Estimates for ideal, clean interfaces

Calculations on LiI(110) (Fm$\bar{3}$m) on BaMoO$_4$(101) (I4$_1$/a) with ML-r2SCAN+rVV10 yield a work of separation of 0.4 J/m². With ML-r2SCAN+rVV10, we obtain for IrGe$_4$(10$\bar{1}$1) (P3$_1$21) on LuNbO$_4$(110) (C2/c) (remark: this method failed a lab check: work of separation) a work of separation of 0.9 J/m².